Estimates from a network trained on simulations for real and hypothetical materials (not calculations):

We ran ML-r2SCAN+rVV10 on GaK2S6UV (Pnma, orthorhombic) and found that its estimated E_g^SOC is 0.38 eV.

When IrTiSeO6 (P-31c) is calculated with ML-HSE06, the estimated E_g^SOC is 0.18 eV.

We ran ML-r2SCAN on Cr5Hg3MoPb6Si2 (P4/m, tetragonal) and found that its estimated E_g^SOC is 0.00 eV.

We ran ML-HSE06 on AgHfSrTe3 (P21/m, monoclinic) and found that its estimated E_g^SOC is 0.05 eV.

We ran ML-r2SCAN on Ba2InIrN (P4/mmm, tetragonal) and found that its estimated E_g^SOC is 0.00 eV.

When Ni2Pt (P2/m, monoclinic) is calculated with ML-r2SCAN, the estimated E_g^SOC is 0.00 eV.

When Ge4O10Ti (P-1, triclinic) is calculated with ML-HSE06, the estimated E_g^SOC is 3.86 eV.

When Zr2TiAu4Sb4 (I-42m) is calculated with ML-r2SCAN, the estimated E_g^SOC is 0.51 eV.

We ran ML-HSE06 on AgBaMgSb3Sr2 (Pmm2, orthorhombic) and found that its estimated E_g^SOC is 0.65 eV.

When CsO2PtRb (Imm2, orthorhombic) is calculated with ML-r2SCAN+rVV10, the estimated E_g^SOC is 1.88 eV.

We ran ML-HSE06+D3 on Li2MnF2Cl2 (R-3m) and found that its estimated E_g^SOC is 5.60 eV.

We ran ML-HSE06 on C2H7KO4W2 (Pna21, orthorhombic) and found that its estimated E_g^SOC is 2.61 eV.